Estimated by a model fitted to DFT

* polar orthorhombic HfO2, nearest-neighbour configuration of the O_i defect and W substituting for Hf: ML-predicted HSE06 charge-neutral pair binding energy 2.86 eV
* wurtzite GaN, nearest-neighbour configuration of a single N interstitial and the Ga_i defect: ML-predicted HSE06 binding energy when E_F lies at mid-gap 1.92 eV
* SiC in P63mc, Ru migration by the vacancy mechanism, 4H, on Si's site, paired with a vacancy of Si, charge +2: ML-r2SCAN activation energy for migration 5.44 eV
* HfZrO4 in Pc, Ga on Hf's site next to Zn on Hf's site, an ordered alloy: ML-estimated HSE06 complex binding energy with E_F at mid-gap -0.05 eV
* alpha-Al2O3 in R-3c, Fe_i interstitial beside C on the Al site: ML-estimated HSE06 binding energy (positive if they attract) (C_Al(+1) + Fe_i(+1) → C_Al–Fe_i(+2)) 1.26 eV